| compound | space group | theory | result |
|---|---|---|---|
| Hf2NiSn3Se | Amm2 | ML-r2SCAN | plasma frequency ωp 3.52 eV |
| BaNi4Co | P6/mmm | ML-r2SCAN | intrinsic resistivity at 300 K 25.0 μΩ-cm |